ML-r2SCAN+rVV10 predicts that As1 Fr2 Tl1 (P21/m, monoclinic) has an energy of formation of -0.40 eV per atom.
ML-r2SCAN meta-GGA gives Er2O2(CO3) (Cmcm) a shear modulus of 62 GPa.
ML-r2SCAN+rVV10 with HSE06 band edges gives monoclinic zirconium triselenide (001) deposited on orthorhombic indium monosulfide (101) a valence offset (film less substrate) of -0.34 eV.
ML-r2SCAN+rVV10 with HSE06 band edges predicts that a cubic scandium trialuminide (100) contact on orthorhombic AlInN2 (100) [wurtzite (11-20)] (remark: this method failed a lab check) has an electron barrier of 0.41 eV.
ML-r2SCAN+rVV10 gives bilayer Cr3Nb4 (remark: this method failed a lab check) a work of separation of 0.409 J/m².
ML-r2SCAN meta-GGA gives Cd2OSe (Pnma) a predicted band gap of 0.19 eV.
ML-GW (G0W0 from r2SCAN) gives Li2 Po2 Si1 Te1 (Cmc21, orthorhombic) a predicted band gap of 2.03 eV.
ML-r2SCAN+U gives LiRu2Ta3O12 (P-1) a predicted band gap of 0.44 eV.
ML-r2SCAN meta-GGA gives the As2 Th1 Zr2(10-10) surface (P-6m2, hexagonal) a surface energy of 1.40 J/m².
ML-r2SCAN with HSE06 band edges predicts that Pt3Sn/In2AsP (001) (remark: this method failed a lab check) has an electron barrier of 0.05 eV.
ML-r2SCAN meta-GGA predicts that As2 Ca1 La1 Pd2 Rh2 Ta2 (P4/nmm, tetragonal) has a predicted band gap of 0.00 eV.
ML-r2SCAN meta-GGA predicts that Bi1 Pt6 Sc12 (Im-3, cubic) has a predicted band gap of 0.00 eV.
ML-HSE06 hybrid DFT predicts that the Ag1 La1 Ra1 Te3(131) surface (Cmcm, orthorhombic) (from the bulk band edges) has an ionization potential of 4.65 eV.
ML-r2SCAN meta-GGA predicts that CaAgScTe3 (P21/m) has a shear modulus of 18.3 GPa.
ML-r2SCAN+rVV10 gives gold (001) on top of V-terminated vanadium diboride (0001) (aluminium diboride structure) (remark: this method failed a lab check) a work of separation of 4.15 J/m².
ML-r2SCAN meta-GGA gives the La1 Pd3 Pt2(10-10) surface (P6/mmm, hexagonal) a surface energy of 1.53 J/m².